ML-DFT (r2SCAN) gives PdGe2Zr21O48 (C2) a D_calc of 5.93 g cm⁻³. ML-r2SCAN+rVV10 gives cubic Mn2GeS4 (Fd-3m) a D_calc of 3.82 g cm⁻³.